However they are worded, all statements below give machine-learned estimates of the named method's results, not calculations or measurements. Some random noise has been added.

ML-predicted hybrid DFT (HSE06) puts the binding energy (positive if they attract) (between neutral defects) for the Fe-Pt pair (Fe_Ge–Pt_Ge) in germanium at about 0.22 eV.
Within the ML-predicted DFT (r2SCAN) approximation, the energy of segregation (dopant at the optimal interface site minus dopant in the semiconductor) for interstitial scandium at an interface site in the vanadium disilicide/germanium (111) stack (remark: an idealized interface) takes the value about -1.7 eV.
Q: What is the ML-predicted DFT (r2SCAN) relaxed work of adhesion for CuPd (110) on zinc gallate (001) with 2.9e14 atoms/cm² of carbon between them (remark: not checked against measurements)? A: 1.20 J m-2.
Our ML-predicted DFT (r2SCAN) estimate of the best-site segregation energy for iron at an interstitial site in the interfacial region of tungsten digermanide (MoSi2 type)/germanium (111) (remark: an idealized interface) is -2.25 eV.
At the ML-predicted DFT (r2SCAN) level, the interfacial dopant segregation energy for Pt2Ge on germanium (001) with an interstitial sodium atom at the interface (remark: an idealized interface) is -1.1 eV.
In the case of molybdenum (110) bonded to ditungsten carbide (111) with 4.1 atoms of chromium per square nanometre in between (remark: not checked against measurements), the relaxed separation energy per unit area from ML-predicted DFT (r2SCAN) is 4.6 J m-2.
Note that the ML-predicted hybrid DFT (HSE06) pairing energy (positive = bound) for neutral defects for V(La)–Mg(La) in hexagonal La₂O₃ is -0.36 eV.
If you need the association energy (neutral defects, energy cost of separating the pair) for interstitial Cl next to interstitial Na in rutile GeO2 (P42/mnm), ML-predicted hybrid DFT (HSE06) gives 2.5 eV.
Result for As on Si's site next to B on Si's site in zinc-blende SiGe (F-43m, an ordered alloy), ML-predicted hybrid DFT (HSE06) level, E_b (isolated defects minus complex) for neutral pair from neutral constituents: 1.37 eV.
For the complex formed by Bi incorporated on the P sublattice and In incorporated on the Ga sublattice (Bi(P)–In(Ga)) in 3C-gallium phosphide, the association energy for neutral defects (energy cost of separating the pair) at the ML-predicted hybrid DFT (HSE06) level of theory is 0.14 eV.
Method: ML-predicted hybrid DFT (HSE06); property: defect-pair binding energy (all species neutral, positive for attraction); structure: one chlorine atom adsorbed on the sheet as a nearest neighbour of gold on the W sublattice in 1L tungsten diselenide; value: 1.7 eV.
The ML-predicted hybrid DFT (HSE06) functional places the association energy (neutral pair from neutral constituents, energy released on pairing) for a complex of interstitial niobium and a boron atom occupying a silicon lattice site in zinc-blende Si0.5Ge0.5 (F-43m, #216, long-range-ordered alloy) at 1.73 eV.
For a film of tin (100) on tin dioxide (101) with a sheet density of 1.4e15 chlorine atoms per cm² at the interface (remark: not checked against measurements), the impurity-modified work of separation at the ML-predicted DFT (r2SCAN) level of theory is about 0.2 J m-2.
In the ML-predicted hybrid DFT (HSE06) description of a P–Li defect pair (P(Si)–Li(i)) in zincblende Si0.5Ge0.5 (F-43m, #216, an ordered alloy), the association energy for neutral defects (positive if bound) is 0.6 eV.
The ML-predicted hybrid DFT (HSE06) number for the E_bind (> 0 is attractive) for neutral pair from neutral constituents of the Co–Fe complex (CoGe–FeSi) in zinc-blende GeSi (ordered alloy) is about 0.7 eV.
